Estimated by a model fitted to DFT

Q: What does estimated HSE06 hybrid DFT give for a pair made of a substitutional Sc impurity at the Si site and a substitutional Li impurity at the Si site in beta-Si3N4?
A: The binding energy Eb (Li(Si)^+1 + Sc(Si)^0 -> (Li(Si)-Sc(Si))^+1, > 0 is attractive) is 1.41 eV.

Task: estimate the estimated HSE06 hybrid DFT result for a pair made of a substitutional Li impurity at the Hf site and a substitutional Fe impurity at the Zr site in monoclinic HfZrO4 in Pc, No. 7 (alloy in an ordered configuration).
Answer: binding energy Eb (Fe(Zr)^-2 + Li(Hf)^-3 -> (Fe(Zr)-Li(Hf))^-5, > 0 is attractive) -0.71 eV